# Machine-learning estimates for real and hypothetical materials

With ML-HSE06 + SOC, we obtain for an Al0.9375Ga0.0625As0.3125P0.6875/In0.125Ga0.875As0.75P0.25 heterostructure, strained to GaP (110) (remark: this method failed a lab check) a CBO (second layer − the first layer) of 0.29 eV.

Calculations on VTaGaO6 (space group C2/c) with ML-r²SCAN+U yield an effective mass of electrons of 3.1 m_0.